Compound & Symmetry & System & Method & Remark & Result \\
\hline
triclinic Sr4Mg3B4H10Cl14 & No. 2 & - & ML-r2SCAN & without LO-TO splitting & highest zone-center phonon frequency 2574 cm⁻¹ \\
WIr3 on a 4H-SiC (0001) substrate & - & - & ML-r2SCAN & - & interface energy 0.96 J/m² \\
orthorhombic Fr2FeS2 & No. 72 & at a temperature of 300 K & ML-r2SCAN+rVV10 & - & isotopically pure lattice thermal conductivity 1.08 W/(m K) \\
TaFeSn & F-43m & - & ML-r2SCAN & - & predicted band gap 0.00 eV \\
melt-quenched amorphous Al–Ge–Te–Se (29 at.% Al, 15 at.% Ge, 22 at.% Te and 34 at.% Se) & - & - & ML-r2SCAN+D3 & a learned potential made the glass & formation energy -0.50 eV/atom \\
hexagonal Ti2InN (0001) & No. 194 & - & ML-RPBE & - & adsorption energy of H by RPBE -1.26 eV \\
orthorhombic Ga3O3N & No. 44 & - & ML-r2SCAN & - & hole mass 2.26 m_e \\
trigonal Cd3MoCl6 & No. 163 & at a temperature of 300 K & ML-r2SCAN+U+rVV10 & - & isotopically pure lattice thermal conductivity 0.75 W/(m K) \\
SrZrO3 (010) [Pnma]/GeS (001) [Pnma] & - & - & ML-r2SCAN+rVV10 with HSE06 band edges & - & valence offset (film less substrate) -2.36 eV \\
C49-TiSi2 on an O-terminated diamond (001) substrate & - & - & ML-r2SCAN & - & interface energy -4.12 J/m² \\
LiBaCaAlSiN4 & P42 & (100) surface & ML-r2SCAN+rVV10 & - & ionization potential 2.25 eV \\
ErHf2Fe9 & R-3m & (0001) surface & ML-r2SCAN & - & work function 3.33 eV \\
AgSc(SeO4)2 & C2/m & - & ML-r2SCAN+U & without LO-TO splitting & highest zone-center phonon frequency 955 cm⁻¹ \\
MgSe/ZnS1−xTex (x = 0.4375) heterojunction grown on Ge0.9375Sn0.0625(110) & - & - & ML-HSE06 + SOC & this method failed a lab check & hole barrier from the first layer into the second -1.22 eV \\
SiC (110) [F-43m]/ZrSe3 (001) [P2_1/m] & - & - & ML-r2SCAN+rVV10 with HSE06 band edges & - & valence offset (film less substrate) -0.61 eV \\
orthorhombic Mg5(BO3)3F & No. 62 & F vacancy, defect formation energy minimized over growth conditions & ML-r2SCAN with HSE06 band edges & further charges may be stable & formation energy with Fermi level in mid gap 0.89 eV \\